Output of a DFT surrogate for materials that may not exist (not first-principles results).

ML-r2SCAN meta-GGA run on La7Zr10Sc14GeO8 (P-42m), neutral vacant O site, μ_O at the O-rich limit finished: formation energy = 6.60 eV
ML-r²SCAN+rVV10 run on monoclinic NdPO4(001) on a tetragonal Ga2AsP(001) [zincblende (100)] substrate (remark: this method failed a lab check) finished: work of separation (WoS) = 0.64 J/m²
ML-HSE06 hybrid DFT run on BaAs2S4 (P1), substitutional F on the Ba site (remark: further charges may be stable) finished: E(0/+1) - E_VBM = 0.56 eV
ML-HSE06 hybrid DFT run on Na4KBa3F12 (Im-3) finished: predicted bandgap energy = 0.00 eV
ML-r2SCAN meta-GGA run on ScIrC3(0001) (P-6m2) finished: E_ads(F) from r2SCAN = -2.14 eV
an ML model of a dielectric-dependent hybrid + spin-orbit coupling run on CaSnO3/La0.5Bi0.5AlO3 on LaAl0.5Ga0.5O3(001) (remark: this method failed a lab check) finished: ΔEc (La0.5Bi0.5AlO3 relative to CaSnO3) = -0.16 eV
ML-r2SCAN meta-GGA run on Sr2VO4Br (Pbcm), neutral vacant O site, μ_O at the O-rich limit finished: formation energy = 5.59 eV
an ML model of the study of a defect (r²SCAN, against HSE06's band edges) run on K3PaO4 (Cmmm), interstitial H (remark: further charges may be stable) finished: mid-gap defect formation energy in the most favourable chemical-potential limit = 0.92 eV
ML-r²SCAN+rVV10 run on non-crystalline Te17.7Nb13.4O68.9 (remark: a learned potential made the glass) finished: energy of formation = -1.90 eV atom⁻¹
ML-r²SCAN+rVV10 run on cubic LiF(100) on an orthorhombic KCuO2(110) substrate (remark: this method failed a lab check) finished: work of separation (WoS) = 0.30 J/m²
ML-r2SCAN meta-GGA run on YMg5Pd2 (I-42d) finished: incompressibility = 61 GPa
ML-r²SCAN+U+rVV10 run on CsKMnCl4 (P21/m) finished: CBM effective mass = 0.54 m₀
ML-r2SCAN meta-GGA run on PtSc2 (P6/mmm) finished: modulus of rigidity (G) = 30.2 GPa
ML-HSE06 hybrid DFT run on non-crystalline GeSbSe (atomic ratio Ge:Sb:Se = 15:17:68) (remark: a learned potential made the glass) finished: predicted band gap excluding tail states = 2.10 eV
ML-r²SCAN+D3 run on non-crystalline SiAsS (atomic ratio Si:As:S = 18:17:65) (remark: a learned potential made the glass) finished: ΔEf = -0.37 eV atom⁻¹
ML-r2SCAN meta-GGA run on SrLaO(OH)Se (R-3m) finished: electronic contribution to the dielectric constant from r2SCAN = 4.35
ML-r²SCAN+rVV10 run on Y2RhGe2(20-1) (C2/m) finished: work function Φ = 3.00 eV
ML-r2SCAN meta-GGA run on AuZr/amorphous Al2O3 (remark: a learned potential made the glass; this method failed a lab check) finished: effective work function of the metal on the dielectric = 3.84 eV
ML-r²SCAN+rVV10 run on cubic VIr3(100) on a hexagonal Ru(0001) substrate (remark: this method failed a lab check) finished: work of separation (WoS) = 6.23 J/m²
ML-r2SCAN meta-GGA run on La (lanthanum) (P63/mmc), dilute Si dopant finished: solution enthalpy referenced to the pure solute element = -1.04 eV
ML-r²SCAN+rVV10 run on Ba3Bi2 (R-3c), at a temperature of 300 K finished: lattice thermal conductivity without isotope scattering = 0.85 W/(m·K)
ML-r2SCAN meta-GGA run on non-crystalline GeAsSe (atomic ratio Ge:As:Se = 9:31:60) (remark: a learned potential made the glass) finished: dielectric constant κ (static) = 10.0
ML-RPBE run on Au2HfAl (Fm-3m), (110) surface finished: DFT-RPBE adsorption energy E_ads of H = -0.24 eV
ML-r²SCAN with HSE06's shift run on amorphous Ga36Si33W31 oxide (remark: a learned potential made the glass; this method failed a lab check) finished: predicted optical gap E_opt from Tauc extrapolation = 4.47 eV